Surrogate-model predictions

Formula; Method; Remark; Work of separation W_sep [J/m²]
F-43m NiMnSb(111) on Fm-3m Al(100); surrogate r2SCAN+rVV10; -; 2.61
Ca₂ZnN₂(110) with a CoB(001) overlayer; surrogate r2SCAN+rVV10; this method failed a lab check: work of separation; 2.07
I4/mcm Mo5Si3(110) on Pm-3m ZrRh3(110); surrogate r2SCAN+rVV10; -; 4.96
I4/mmm BaO2(001) on I4/mmm Sr2ZnN2(001); surrogate r2SCAN+rVV10; -; 1.13
I4/mcm Ta2Si(112) on Pm-3m LaCd(111); surrogate r2SCAN+rVV10; -; 2.69
Re(0001)/TaN-terminated ε-Fe2N-structured Ta₂N(112̄1) interface; surrogate r2SCAN+rVV10; this method has passed no lab check, and failed one on pairs that react; 4.67
Ga(010)/Si-terminated A15-structured V₃Si(111) interface; surrogate r2SCAN+rVV10; this method has passed no lab check, and failed one on pairs that react; 2.77
TiAlN₂(110) [rock salt (100)] with a V₈N(110) overlayer; surrogate r2SCAN+rVV10; -; 3.88
NaTlO₂(101̄4) with a CoPt(100) overlayer; surrogate r2SCAN+rVV10; this method failed a lab check: work of separation; 2.1
TiB(001) with an IrO₂(110) overlayer; surrogate r2SCAN+rVV10; -; 6.52
Fm-3m Ni(100) on Pnma TaVO5(100); surrogate r2SCAN+rVV10; this method failed a lab check: work of separation; 0.76
Nd₂O₂Se(0001) with a Hf₂Si(211) overlayer; surrogate r2SCAN+rVV10; this method failed a lab check: work of separation; 1.8
LiI(110) with a SmRh(111) overlayer; surrogate r2SCAN+rVV10; this method failed a lab check: work of separation; 0.78
F-43m CdTe(110) on Fm-3m BaO(100); surrogate r2SCAN+rVV10; -; 0.43
BaCu₂O₂(100) with a ScAl₃(111) overlayer; surrogate r2SCAN+rVV10; this method failed a lab check: work of separation; 1.61
PtIn₂(110) with a Pd₃S(110) overlayer; surrogate r2SCAN+rVV10; -; 2.51
LaSeF(101̄4) with a hexagonal NbN(101̄0) overlayer; surrogate r2SCAN+rVV10; this method failed a lab check: work of separation; 0.94
CuSbS₂(001) with a Gd₃BiO₃(100) overlayer; surrogate r2SCAN+rVV10; -; 0.98
Cmcm TaB(111) on R3m MoS2(0001); surrogate r2SCAN+rVV10; this method failed a lab check: work of separation; 1.01
Hf₅Al₃N(0001) with a Hf₅Si₃(0001) overlayer; surrogate r2SCAN+rVV10; -; 4.9
Ta₂O₅(100) with an AlGaN₂(100) [wurtzite (11-20)] overlayer; surrogate r2SCAN+rVV10; -; 2.74
HfPdSn(110) with a Ti₂AlN(0001) overlayer; surrogate r2SCAN+rVV10; this method failed a lab check: work of separation; 4.09
NdOCl(001) with a BaNb₇O₉(001) overlayer; surrogate r2SCAN+rVV10; this method failed a lab check: work of separation; 0.89
Al₄C₃(0001) with a LiPd(0001) overlayer; surrogate r2SCAN+rVV10; this method failed a lab check: work of separation; 1.63